Output of a DFT surrogate for materials that may not exist (not calculations)

We ran ML-r²SCAN with HSE06 band edges on AlGaN2(000-1) covered by YAg (remark: this method failed a lab check) and found that its electron barrier is 1.61 eV. We ran ML-r²SCAN+rVV10 on a cubic cadmium sulfide (110)/tetragonal zinc phosphide (100) junction (remark: this method failed a lab check) and found that its work of separation is 1.38 J/m². We ran ML-r2SCAN meta-GGA on diamond(110) covered by iridium monosilicide and found that its interface energy is 4.02 J/m². We ran ML-RPBE on TiNbVSn(111) surface in F-43m and found that its work function is 3.91 eV. We ran ML-r²SCAN+rVV10 with HSE06 band edges on a tantalum nitride (10-10) [P-6m2] contact on cubic ruthenium monosilicide (100) (remark: this method failed a lab check) and found that its electron barrier is 0.41 eV. We ran an ML model of a dielectric-dependent hybrid + SOC on the SrSn0.5Zr0.5O3/bismuth scandate heterojunction, pseudomorphic on GdScO3(001) (remark: this method failed a lab check) and found that its electron barrier from the first layer into the second is -1.77 eV. We ran ML-r2SCAN meta-GGA on Mg4ZnFeSb6Au6 in I-42m and found that its estimated band gap is 0.00 eV. When Nb8Al4Fe20SnB7 in P-3m1 is calculated with ML-r2SCAN meta-GGA, the plasma frequency is 1.43 eV. When amorphous Ag41Zn35Ga24 oxide is calculated with ML-r²SCAN+rVV10 (remark: a learned potential made the glass), the Young's modulus is 75 GPa. We ran ML-r2SCAN meta-GGA on La9Mg16Rh8W3 in R3m and found that its plasma frequency is 1.80 eV. When ZrInAg2Au8(001) surface in P4/mmm is calculated with ML-r2SCAN meta-GGA, the work function is 4.44 eV. When Sb57Se43 glass is calculated with an ML model of a learned potential, the density is 5.60 g/cm³. We ran ML-r2SCAN meta-GGA on Ti5Zn3Pt6Rh3 in I4/mmm and found that its bulk modulus is 207 GPa. We ran ML-r2SCAN meta-GGA on ZnGaAlO4 in Imma and found that its mean lattice thermal conductivity with one isotope of each element at 300 K by the Boltzmann equation in r2SCAN is 24.9 W/(m K). When CaZnSi2O6(010) surface in C2/c (from the bulk band edges) is calculated with ML-r²SCAN+U, the ionization potential is 7.58 eV. When Y0.8Si0.2O1.37N0.15 deposited on 4H-SiC is calculated with ML-r²SCAN with hybrid band edges (remark: a learned potential made the glass; this method failed a lab check), the electron barrier is 0.63 eV. When BiCuP2Te6 in R-3 is calculated with ML-r²SCAN+rVV10, the estimated band gap is 0.83 eV. We ran ML-HSE06 hybrid DFT on Au3CeNp2S6 in C2/m and found that its estimated band gap is 2.00 eV. We ran ML-r²SCAN+D3 on Mg20Sb10Se70 glass (remark: a learned potential made the glass) and found that its estimated gap without tail states is 1.51 eV. We ran ML-HSE06 + SOC on Si0.875Sn0.125/GaAs on GaAs(001) (remark: this method failed a lab check) and found that its electron barrier from the first layer into the second is 0.35 eV. We ran ML-r2SCAN meta-GGA on the interface between crystalline RuAlN2 and hafnium silicate (remark: a learned potential made the glass; this method failed a lab check) and found that its effective work function is 4.23 eV. When Nb12Zn3Si4Ni7W3 in Pnma is calculated with ML-r2SCAN meta-GGA, the plasma frequency is 1.86 eV. When the interface between Zr3Mo and zirconia, interfacial oxygen 2 nm⁻² is calculated with ML-r2SCAN meta-GGA (remark: a learned potential made the glass; this method failed a lab check), the effective work function is 3.64 eV. We ran ML-r²SCAN+rVV10 on aluminum(111) deposited on zirconium carbide (001) (remark: this method failed a lab check) and found that its work of separation is 2.09 J/m². When the (111) surface of TmZnS2 in Fd-3m is calculated with ML-r2SCAN meta-GGA, the work function is 3.86 eV. When F on S's site in MoS2 in P63/mmc is calculated with ML-HSE06 hybrid DFT (remark: further charges may be stable), the transition level above valence band (+1/0) is 0.61 eV. When K5VBr8 in Cmmm is calculated with ML-r²SCAN+U+rVV10, the electron effective mass is 30 m_e. When the BaTi0.75Hf0.25O3/BiSc0.75Al0.25O3 heterojunction, pseudomorphic on SrSnO3(001) is calculated with an ML model of a dielectric-dependent hybrid + SOC (remark: this method failed a lab check), the electron barrier from the first layer into the second is 0.75 eV. We ran ML-r²SCAN+rVV10 on Rb4La3YS8 in R-3m and found that its hole mass is 1.38 m_e. We ran ML-r²SCAN+U on Rb3Cd2MnF9 in P-3m1 (remark: without LO-TO splitting) and found that its highest zone-center phonon is 490 cm-1. When BiInTa2O8 in P-1 (at 300 K) is calculated with ML-r2SCAN meta-GGA, the isotopically pure lattice thermal conductivity is 2.22 W/(m K). When Sr6Ti2MoWO15 in P21 is calculated with ML-r²SCAN+U, the hole mass is 2.95 m_e.